-- ML-estimated bandgap of Cu₁.₉₅₀₂Li₀.₀₃₉₈Zn₁.₀₃Sn₀.₉₉Se₄ (I4̄, No. 82) is 0.69 eV
-- ML-estimated bandgap of Ag₃CsTe₅Y₂ is 1.41 eV
-- ML-estimated bandgap of Mg₃Na₂Se₈Si₂ is 2.63 eV
-- ML-estimated bandgap of Cs₀.₂₅K₀.₇₅TaB₂O₆ is 4.68 eV